Surrogate-model predictions

A Mg<sub>In</sub>-N<sub>i</sub> pair in zincblende InP in F-43m, No. 216 was studied in ML-predicted hybrid DFT (HSE06), where its binding energy (positive if they attract) (Fermi level at the conduction band's bottom) equals -0.01 eV.

A Zn<sub>Si</sub>-Cr<sub>i</sub> pair in ZrSiO<sub>4</sub> in I4<sub>1</sub>/amd, No. 141 was studied in ML-hybrid DFT (HSE06), where its binding energy (positive if they attract) (Zn_Si(0) + Cr_i(+3) → Zn_Si–Cr_i(+3)) equals 1.24 eV.

Sn migration by the interstitial mechanism in GaN in P63mc (wurtzite, charge 0) was studied in estimated hybrid DFT (HSE06), where its migration barrier equals 1.5 eV.

Within ML-estimated DFT (r2SCAN), Cr<sub>i</sub> diffusion in ordered ferroelectric Hf<sub>0.5</sub>Zr<sub>0.5</sub>O<sub>2</sub> in Pc, No. 7 (charge state +2) is found to have a migration barrier of 2.23 eV.

A F<sub>i</sub>-Li<sub>i</sub> pair in corundum (Al<sub>2</sub>O<sub>3</sub>) was studied in estimated hybrid DFT (HSE06), where its binding energy (positive if they attract) (F_i(-1) + Li_i(+1) → F_i–Li_i(0)) equals 0.88 eV.

Within ML-estimated hybrid DFT (HSE06), B<sub>i</sub> diffusion in garnet Al<sub>5</sub>Y<sub>3</sub>O<sub>12</sub> in Ia-3d, No. 230 (charge state -1) is found to have a migration barrier of 1.41 eV.

A defect pair of germanium-site phosphorus and germanium-site vanadium in zincblende Si<sub>0.5</sub>Ge<sub>0.5</sub> (ordered mixed crystal) was studied in ML-estimated hybrid DFT (HSE06), where its binding energy (positive if they attract) (P_Ge(+1) + vanadium_Ge(+1) → P_Ge–vanadium_Ge(+2)) equals -0.21 eV.

Mg on Ti's site next to interstitial Co in anatase TiO2 in I41/amd was studied in ML-estimated hybrid DFT (HSE06), where its binding energy (positive if they attract) (Mg_Ti(-2) + Co_i(+2) → Mg_Ti–Co_i(0)) equals 0.68 eV.

Within surrogate DFT (r2SCAN), Sb migration by the interstitial mechanism in BeO in P63mc (wurtzite, charge +3) is found to have a migration barrier of 2.45 eV.

Co migration by the interstitial mechanism in AlAs in F-43m (zinc-blende, charge +1) was studied in surrogate DFT (r2SCAN), where its migration barrier equals 0.59 eV.

Within ML-hybrid DFT (HSE06), B<sub>i</sub> diffusion in rutile GeO<sub>2</sub> in P4<sub>2</sub>/mnm, No. 136 (charge state +1) is found to have a migration barrier of 1.49 eV.

A Lu<sub>Hf</sub>-Sc<sub>Hf</sub> pair in polar orthorhombic HfO<sub>2</sub> in Pca2<sub>1</sub>, No. 29 was studied in ML-hybrid DFT (HSE06), where its binding energy (positive if they attract) (Lu_Hf(0) + Sc_Hf(+1) → Lu_Hf–Sc_Hf(+1)) equals 0.85 eV.

A Sn<sub>In</sub>-N<sub>i</sub> pair in CuAu-I ordered In<sub>0.5</sub>Ga<sub>0.5</sub>As (ordered mixed crystal) was studied in ML-predicted hybrid DFT (HSE06), where its binding energy (positive if they attract) (Sn_In(+1) + N_i(-1) → Sn_In–N_i(0)) equals 0.63 eV.

Within ML-estimated DFT (r2SCAN), In<sub>i</sub> diffusion in 4H-SiC in P6<sub>3</sub>mc, No. 186 (charge state +3) is found to have a migration barrier of 2.28 eV.

A C<sub>i</sub>-N<sub>i</sub> pair in beta-Ga<sub>2</sub>O<sub>3</sub> in C2/m, No. 12 was studied in ML-predicted hybrid DFT (HSE06), where its binding energy (positive if they attract) (C_i(+2) + N_i(+1) → C_i–N_i(+3)) equals 0.06 eV.

An In<sub>Zr</sub>-W<sub>Zr</sub> pair in baddeleyite (ZrO<sub>2</sub>) was studied in ML-estimated hybrid DFT (HSE06), where its binding energy (positive if they attract) (In_Zr(-1) + W_Zr(+2) → In_Zr–W_Zr(+1)) equals 0.6 eV.

Within surrogate hybrid DFT (HSE06), Al on Si's site next to interstitial vanadium (V, which isn't a vacancy) in α-quartz SiO2 in P3221 is found to have a binding energy (positive if they attract) (Al_Si(-1) + vanadium_i(+1) → Al_Si–vanadium_i(0)) of 1.39 eV.

Within surrogate hybrid DFT (HSE06), a Sc<sub>Mo</sub>-Ti<sub>Mo</sub> pair in 2H-MoS<sub>2</sub> in P6<sub>3</sub>/mmc, No. 194 is found to have a binding energy (positive if they attract) (Sc_Mo(-2) + Ti_Mo(-1) → Sc_Mo–Ti_Mo(-3)) of -0.63 eV.

A C<sub>B</sub>-Ga<sub>B</sub> pair in BN in F-43m, No. 216 was studied in surrogate hybrid DFT (HSE06), where its binding energy (positive if they attract) (Fermi level at the conduction band's bottom) equals 0.67 eV.

A Zn<sub>Si</sub>-Fe<sub>i</sub> pair in diamond cubic Si in Fd-3m, No. 227 was studied in ML-predicted hybrid DFT (HSE06), where its binding energy (positive if they attract) (Fermi level at the valence band's top) equals 1.13 eV.

A La<sub>In</sub>-Na<sub>i</sub> pair in cubic In<sub>2</sub>O<sub>3</sub> was studied in ML-hybrid DFT (HSE06), where its binding energy (positive if they attract) (La_In(0) + Na_i(+1) → La_In–Na_i(+1)) equals 0.08 eV.

A Nb<sub>Si</sub>-Sb<sub>Si</sub> pair in beta-Si<sub>3</sub>N<sub>4</sub> was studied in ML-predicted hybrid DFT (HSE06), where its binding energy (positive if they attract) (Nb_Si(-1) + Sb_Si(-1) → Nb_Si–Sb_Si(-2)) equals 0.43 eV.

Cl on O's site next to interstitial Zn in wurtzite ZnO in P63mc was studied in ML-estimated hybrid DFT (HSE06), where its binding energy (positive if they attract) (between neutral defects) equals -0.62 eV.

Within ML-hybrid DFT (HSE06), a Ge<sub>Ga</sub>-N<sub>i</sub> pair in cubic GaP is found to have a binding energy (positive if they attract) (Ge_Ga(+1) + N_i(0) → Ge_Ga–N_i(+1)) of 0.14 eV.